Q: What does ML-r2SCAN give for the (010) surface of TiSnO4 (space group Cmmm) (from the bulk band edges)?
A: The ionization energy is 7.60 eV.

Q: What does ML-r2SCAN+U on a learned potential's paths give for O_i migration in CoAlO3 (space group R32) (ion charge: -2, path: the easiest)?
A: The migration energy barrier is 0.93 eV.